# Machine-learning estimates

With ML-r2SCAN meta-GGA, we obtain for the LuIr2O4(1 0 0) surface in Cmcm a surface energy γ of 1.47 J m-2.